Estimated by a model fitted to DFT

cubic Ni3Ge (110) grown on 1:2 ordered perovskite barium magnesium niobate (11-20) by estimated r²SCAN+rVV10 (remark: this method failed a lab check: work of separation) => work of interfacial separation 1.5 J m-2
P63/mmc NiAs(10-11) on I4/m Zr5Te4(100) by estimated r²SCAN+rVV10 => work of interfacial separation 1.1 J m-2